Estimates, from a fitted model

# ML-estimated highest optical phonon frequency [cm⁻¹]; ML-estimated Debye temperature [K]; ML-estimated linear thermal expansion coefficient [10⁻⁶ K⁻¹]; ML-estimated melting temperature T_m [K]; ML-estimated thermal conductivity [W/m·K]
As0.4GaSb0.6: 257 295 6.5 1086 11
Li6La2Ag3P5: 407 363 17 1349 2.2
Ag2PdBr6: 242 134 27 572 0.62
R3m OBrN: 1579 147 35 260 2.2
YbMnP4: 451 420 11 1405 4.3
Nd4YGa3O12: 699 456 9 2025 3.0
Sr1.9Ba0.1TiO4: 627 500 12 2068 2.3
Hg2PWN5: 1226 272 9 1153 3.6